Estimates, from a fitted model

For each compound: ML-estimated atomic volume [Å³]; ML-estimated enthalpy of formation from the elements [eV/atom]; ML-estimated room-temperature thermal conductivity [W/m·K]; ML-estimated Debye temperature Θ_D [K]; ML-estimated temperature of fusion [K]
PrIn2Rh | 22.2, -0.70, 16.1, 210, 1444
Cs3Ta2Te11 | 38.0, -0.61, 1.32, 122, 988
Ca2Bi3Pt3 | 23.6, -0.68, 13.4, 156, 1308
DyGe2Cu2 | 16.68, -0.53, 36.0, 338, 1512
Yb2B6Fe | 9.92, -0.59, 11.2, 576, 2232
CsTm2Cu2.75Ag0.25Se5 | 23.8, -1.3, 0.77, 209, 1410
BaAl2Se4 | 28.5, -1.6, 1.41, 226, 1494
KNa2Bi6ClO10 | 18.34, -1.4, 1.05, 211, 1061
Rb3Gd6DySi5O22 | 14.16, -3.5, 1.98, 404, 1983
GeBi | 26.9, 0.00, 13.2, 165, 579
Fe3H24Ta6Se4Hg6 | 12.04, -0.11, 1.48, 209, 691
P2H6Cl2O | 14.45, -0.54, 1.33, 225, 272
AlH6As2NO8 | 10.19, -1.4, 1.38, 392, 644
LaMg2H7Ir | 10.50, -0.54, 2.64, 411, 1231
K4Be3As3ClO12 | 15.45, -2.2, 2.51, 387, 1365
H10C4FCaO | 9.08, -0.64, 1.58, 330, 358